crystal	space group	functional	static permittivity
TiTeF₈	I4̄, No. 82	ML-DFT-r2SCAN	14.9
LiCdZrTaO₆	Pc, No. 7	ML-DFT-HSE06	46.4
Sr₂HgO₂I₂	C2/m, No. 12	ML-HSEsol	9.9
Rb5ErO4	Pmmn	ML-DFT-r2SCAN	8.2
ScS₂	C2/m, No. 12	ML-r²SCAN and r²SCAN+rVV10	14.0
ordered Cd₀.₅Zn₀.₅S	R3m, No. 160	ML-r²SCAN and r²SCAN+rVV10	8.8
Li2VSiO5	P-1	ML-DFT-r2SCAN	15.9
Mg6Ti3SnO11	C2/m	ML-r²SCAN+U, with HSE06's ε∞	18.8
Gd₅Y₃Cu₂O₁₃	Pnma, No. 62	ML-DFT-r2SCAN	15.9
Gd₄Y₂Cu₃O₁₂	I4/mmm, No. 139	ML-r²SCAN and HSE06	20.9
Li₂MgHgP₂	I4̄2d, No. 122	ML-r²SCAN and r²SCAN+rVV10	17.8
Cu₄B₄TeS₇	P2, No. 3	ML-DFT-HSE06	8.7
CsLaTe₂	R3̄m, No. 166	ML-DFT-r2SCAN	12.2
Sr₂Ca₃Mn₄V₄O₁₄F₁₄	C2/m, No. 12	ML-r²SCAN+U and HSE06	13.7
ordered Hf₀.₈₇₅Zr₀.₁₂₅O₂	P1̄, No. 2	ML-DFT-HSE06	17.5
FeMoO₄Cl	C2/m, No. 12	ML-r²SCAN and HSE06	10.3
LiNiRuO₄	Imma, No. 74	ML-DFT-HSE06	13.0
Y₂Lu₂S₅O₅	Pbcn, No. 60	ML-DFT-r2SCAN	14.0
AgGaTeS	Pmn2₁, No. 31	ML-r²SCAN and r²SCAN+rVV10	10.7
BaCaCeO₄	C2/c, No. 15	ML-DFT-r2SCAN	22.5
SrMg₂Hf₂O₇	I4/mmm, No. 139	ML-DFT-r2SCAN	46.5
PuGeF₇	P2₁2₁2₁, No. 19	ML-r²SCAN+U and HSE06	7.1
LiGdRhSb	F4̄3m, No. 216	ML-DFT-r2SCAN	31.3
CaSe₂O₇	P1̄, No. 2	ML-DFT-r2SCAN	5.09
Ca₄Y₂BeSe₃O₈	Fdd2, No. 43	ML-DFT-r2SCAN	14.5
SrCu₂Se₂	I4₁/amd, No. 141	ML-r²SCAN and r²SCAN+rVV10	11.5
Zn₂HfO₄	Pmn2₁, No. 31	ML-DFT-r2SCAN	16.2
KBAsO₄F	Cc, No. 9	ML-DFT-r2SCAN	5.64
Ca₃NiO₄	Cmmm, No. 65	ML-r²SCAN0	15.3
perovskite ScVO₃	-	ML-r²SCAN+U and HSE06	21.7
SrCrO₃	P6₃mc, No. 186	ML-r²SCAN+U	38.1
CsDyMo₂O₈	P2/c, No. 13	ML-DFT-r2SCAN	10.0